Compound	Symmetry	Case	Functional	Remark	Result
AlN(000-1)/Ti5Ge3 interface	-	-	ML-r2SCAN with HSE06 band edges	this method failed a lab check	electron barrier 2.69 eV
triclinic O5 Pa1 Sb1	P-1, no. 2	-	ML-r²SCAN	-	hole mass 1.97 m_e
tetragonal Sm5Zn4In intermetallic	P4/mmm, no. 123	-	ML-r²SCAN	4f levels left out	estimated band gap 0.00 eV
Hf3B2Te	P63/mmc	-	ML-r²SCAN	-	plasma frequency 3.52 eV
cubic SrTe(100) on top of tetragonal AcOCl(001)	-	-	ML-r2SCAN+rVV10	this method failed a lab check	work of separation 0.44 J/m²
β-Al1.25In0.25Ga0.5O3–β-AlScO3 heterointerface, coherently strained to (−201)-oriented β-Ga2O3	-	-	an ML model of a dielectric-dependent hybrid + SOC	this method failed a lab check	electron barrier from the first layer into the second 0.83 eV
Cd2SeTe(110)/Hf2Ni interface	-	-	ML-r²SCAN	-	interface energy 0.10 J/m²
TaNiTe3 homobilayer	-	-	ML-r2SCAN+rVV10	this method failed a lab check	work of separation 0.351 J/m²
orthorhombic Ba4AlNbO8 (barium aluminum niobium oxide)	Cmmm, no. 65	(010) surface plane, from the bulk band edges	ML-r²SCAN	-	ionization energy 3.09 eV
WRu/HfSiO4	-	-	ML-r²SCAN	a learned potential made the glass; this method failed a lab check	effective work function 4.40 eV
tetragonal TlLiZnS2 (thallium lithium zinc sulfide)	I-4m2, no. 119	-	ML-r2SCAN+rVV10	-	mean lattice thermal conductivity with one isotope of each element at 300 K by the Boltzmann equation in r2SCAN 1.02 W/(m K)
cobalt containing dissolved niobium at 500 kelvin	-	-	ML-r²SCAN	-	free energy of segregation to grain boundaries -0.55 eV
orthorhombic Ho1 In4 Ni3 Y1 Zn5	Pmm2, no. 25	-	ML-r²SCAN	-	bulk modulus 95 GPa
monoclinic Ga1 Ge1 Sb3 Zn1	Cm, no. 8	-	ML-HSE	-	estimated band gap 0.13 eV
monoclinic Fe1 Ge1 Se1 (10-4) surface	P21/c, no. 14	-	ML-r2SCAN+rVV10	-	ionization energy 4.88 eV
Hf0.71B0.2Zr0.09O1.9 glass	-	-	ML-r²SCAN	a learned potential made the glass	static dielectric constant 16.7
monoclinic Pb2PdMoO6 (lead palladium molybdenum oxide)	P21/m, no. 11	-	ML-r2SCAN+rVV10	-	electron effective mass 1.86 electron masses
tetragonal In2ScSb3 (indium scandium antimonide)	I-4m2, no. 119	(100) surface plane, from the bulk band edges	ML-HSE	-	ionization energy 4.93 eV
tungsten carbide-structured MoC(10−10)–Ta(110) interface	-	-	ML-r2SCAN+rVV10	this method failed a lab check	work of separation 6.01 J/m²
Ti4GaC2	Pbcm	(100) surface	ML-RPBE	-	adsorption energy of OH by RPBE -2.22 eV
wurtzite-structured GaN(11−20)–Ir(001) interface	-	-	ML-r2SCAN+rVV10	this method failed a lab check	work of separation 2.86 J/m²
amorphous Sb23S55Se22	-	-	ML-HSE	a learned potential made the glass	estimated gap without tail states 1.78 eV
Zr0.8P0.2O1.3/SiGe3 interface	-	-	ML-r2SCAN with hybrid band edges	a learned potential made the glass; this method failed a lab check	electron barrier 1.75 eV
triclinic BaCu2O3 (barium copper oxide)	P-1, no. 2	(110) surface plane	ML-r²SCAN	-	surface energy 0.71 J/m²
orthorhombic SrSnN2 (strontium tin nitride)	Pmna, no. 53	-	ML-r2SCAN+rVV10	-	estimated band gap 1.45 eV
rhombohedral SrCa3Cu2O6 (strontium calcium copper oxide)	R-3m, no. 166	-	ML-r2SCAN+U	-	formation energy -2.40 eV per atom
H-terminated diamond(110)/ZrNi interface	-	-	ML-r2SCAN with HSE06 band edges	this method failed a lab check	electron barrier 4.49 eV
Cu3SiO3	Pmc21	-	ML-r²SCAN	-	formation energy -1.39 eV per atom
tetragonal Ba3In2O6(001)/hexagonal CdS(10-10) junction	-	-	ML-r2SCAN+rVV10 with HSE06 band edges	-	valence offset (film less substrate) -0.35 eV
amorphous Pb57Sc31Te12 oxide	-	-	ML-r2SCAN+rVV10	a learned potential made the glass	density 6.83 g/cm³
tetragonal Ge18 Nb19 Si1	P4/mmm, no. 123	-	ML-r²SCAN	-	bulk modulus 175 GPa
titanium containing dissolved iron at 600 kelvin	-	-	ML-r²SCAN	-	free energy of segregation to grain boundaries -0.39 eV